# Output of a DFT surrogate for real and hypothetical materials (not first-principles results)

Task: estimate the ML-r2SCAN result for the (001) facet of URh2Ge2 (#129).
Answer: work function 3.8 eV

Task: estimate the ML-r2SCAN result for the (012) facet of WFe3P2 (#11).
Answer: work function 4.5 eV

Q: What does ML-r2SCAN give for the (110) facet of LaAl2Ir2 (#139)?
A: The work function is 3.8 eV.

Task: estimate the ML-r2SCAN result for the (10-1) facet of InAl2SnS6 (#15).
Answer: work function 5.7 eV

Task: estimate the ML-r2SCAN result for the (010) facet of LiAg3Zn (#63).
Answer: work function 4.0 eV

Q: What does ML-r2SCAN give for the (100) facet of SrLa2Ag3 (#123)?
A: The work function is 3.3 eV.

Q: What does ML-r2SCAN give for the (10-10) facet of Y6FeBi2 (#189)?
A: The work function is 3.1 eV.

Task: estimate the ML-r2SCAN result for the (111) facet of Hf2RhIn (#225).
Answer: work function 4.1 eV

Task: estimate the ML-r2SCAN result for the (011) surface of LuFe5B3 (Pmmn).
Answer: work function 3.9 eV

Q: What does ML-r2SCAN give for the (111) facet of BaV14PdPt7 (#63)?
A: The work function is 3.7 eV.

Q: What does ML-r2SCAN give for the (110) facet of Th31Zr (#221)?
A: The work function is 3.2 eV.

Q: What does ML-r2SCAN give for the (010) facet of LaSnSb (#63)?
A: The work function is 4.3 eV.